A fitted model's guesses for real and hypothetical materials (not calculations)

## CaGeRuO5 (No. 15)
ML-r2SCAN and HSE06 results
static relative permittivity: 18.2

## CdAsP (No. 24)
ML-r²SCAN results
static relative permittivity: 15.2

## Ag5AsS4Te (No. 147)
ML-r²SCAN results
static relative permittivity: 15.9

## LaBiTe3 (No. 160)
ML-r2SCAN and r2SCAN+rVV10 results
static relative permittivity: 33.3

## Ca3Te2P4 (No. 8)
ML-r2SCAN and r2SCAN+rVV10 results
static relative permittivity: 15.6

## Nb2TaHf3Sm3O18 (No. 107)
ML-r²SCAN results
static relative permittivity: 35.9

## NbNiLaCaO6 (No. 7)
ML-r2SCAN+U, with HSE06's ε∞ results
static relative permittivity: 24.2

## HgPbNa2F8 (No. 2)
ML-r²SCAN results
static relative permittivity: 7.8